Output of a DFT surrogate for real and hypothetical materials (not simulated directly).

According to ML-r²SCAN+rVV10 with HSE06 band edges, a film of hexagonal cadmium sulfide (101̄0) on aluminum phosphide (111)A has a valence offset (film less substrate) of -0.42 eV.